ML estimates for known or invented materials (not calculations):

ML-r²SCAN predicts that the (001) surface of VMn3(NO4)3 (Imma) (from the bulk band edges) has an E_vac − E_VBM of 6.20 eV.
ML-r²SCAN+rVV10 predicts that TiN(001) on BaO(001) (rock salt structure) (remark: this method failed a lab check) has an interface separation energy of 0.73 J m-2.
ML-r²SCAN predicts that the (100) NiPd surface (P-421m) has an E_ads of H2O (r2SCAN) of -0.47 eV.
ML-r²SCAN with HSE06 band edges gives the AlGaN2(10-10)/Ti2Pd interface (remark: this method failed a lab check) a barrier height Φ_Bn of 1.34 eV.
ML-r²SCAN predicts that trisodium arsenide (Fm-3m) has an estimated band gap E_g of 0.82 eV.
ML-r²SCAN gives the (102) surface of MgBePtO4 (Pnma) an E_ad of O using r²SCAN of 1.61 eV.
ML-r²SCAN+rVV10 with HSE06 band edges gives Pm-3m Sc3InN(110)/R-3m CuAlO2(01-12) (remark: this method failed a lab check) a barrier height Φ_Bn of 0.95 eV.
an ML model of the study of adsorption in HSE06+D4 (starting from r²SCAN's structures) predicts that the (110) ZnAlMn2Mg surface (Fm-3m) has a H adsorption energy (HSE06+D4) of -0.60 eV.